Compound & Symmetry & System & Theory & Remark & Result \\
\hline
glassy Si₀.₇₈Sc₀.₁₈Al₀.₀₄O₁.₁₁N₀.₅₂ & - & - & ML-r²SCAN & a learned potential made the glass & formation energy -2.4 eV/atom \\
In/β-Ga₂O₃(100) & - & - & ML-r²SCAN & - & interfacial energy γ 0.7 J m-2 \\
CoSi₆TcIr₂ & #4 & - & ML-r²SCAN & - & bulk modulus B 211 GPa \\
Sc₂ZnS₄ (110) surface & #227 & from the bulk band edges & ML-r²SCAN & - & ionization potential (IP) 6.2 eV \\
BaLaGe2 & Pmmn & (100) surface & ML-PBEsol & - & surface energy γ 0.7 J m-2 \\
amorphous As83Mg17 oxynitride with 7% N & - & - & ML-r²SCAN & a learned potential made the glass & formation energy -1.9 eV/atom \\
KTa₀.₇₅Nb₀.₂₅O₃/SrHfO₃ interface, pseudomorphic on SrTiO₃(001) & - & - & an ML model of a dielectric-dependent hybrid with spin–orbit coupling & this method failed a lab check & VBM of the first layer relative to the second layer 0.1 eV \\
cubic BeS(110) on a monoclinic SrNb₂O₆(010) substrate & - & - & ML-r2SCAN+rVV10 & this method failed a lab check & work of separation 0.9 J m-2 \\
Ga₂MgTe₄ & #166 & - & ML-r2SCAN+rVV10 & - & hole eff. mass 1.1 m0 \\
glassy SiO₂–La₂O₃–B₂O₃–MgO (88.9 mol% SiO₂, 3.2 mol% La₂O₃, 2.6 mol% B₂O₃, 5.3 mol% MgO) & - & - & ML-r2SCAN+rVV10 & a learned potential made the glass & mass density (ρ) 2.5 g cm⁻³ \\
amorphous Te43La32Ga25 oxide & - & - & ML-r2SCAN+rVV10 & a learned potential made the glass & formation energy -2.2 eV/atom \\
Ir₅Ni₃In₂Zr₅Mg & #123 & - & ML-r²SCAN & - & bulk modulus B 170 GPa \\